Learned estimates of DFT results (not first-principles results)

amorphous SiO2/HfO2 stack with a layer of neodymium oxide
functional: ML-r²SCAN
remark: a learned potential made the glass; this method failed a lab check; the HfO2 is largely crystalline
gate threshold voltage shift: -0.574 V

In0.375Al0.625As0.125P0.875/Si interface (substrate: Si0.5625Ge0.4375(001))
functional: ML-HSE06 + SOC
remark: this method failed a lab check
valence band offset ΔE_v (positive if lower in Si): -0.36 eV

Mg2ZnGeS3Se (space group Cm, No. 8), V_Zn center
functional: ML-r2SCAN+rVV10 with HSE06 band edges
remark: further charges may be stable
(0/1-) level relative to the valence band maximum: 0.47 eV

YTh4(130) surface (space group Immm, No. 71)
functional: ML-r²SCAN
work function φ: 3.38 eV

Ba6Sr3ReTc2O18(111) surface (space group Fm-3m, No. 225)
functional: ML-r²SCAN
work function φ: 1.94 eV

Zn8In8SbAs7S8(13-1) surface (space group P1, No. 1)
functional: ML-r²SCAN
surface energy σ: 0.51 J/m2

Zr2Nb2Pt (space group I4/mmm), (001) surface
functional: ML-r²SCAN
work function φ: 4.27 eV

ML MoSSe (S side down) supported on Td-MoTe2
functional: ML-r2SCAN+rVV10 with HSE06 band edges
remark: this method failed a lab check
Φ_Bn: 0.42 eV

MgNb2Al4 (space group I4/mmm, No. 139)
functional: ML-PBEsol
modulus of elasticity in shear: 75 GPa

Sb2S3 (space group Fd-3m)
functional: ML-r²SCAN
modulus of elasticity in shear: 7.3 GPa

LaPb6SO12F (space group Pbca, No. 61)
functional: ML-r2SCAN+rVV10
hole effective mass: 3.7 mₑ

Y3Ni4Ga2(100) surface (space group C2/m, No. 12)
functional: ML-r²SCAN
work function φ: 2.84 eV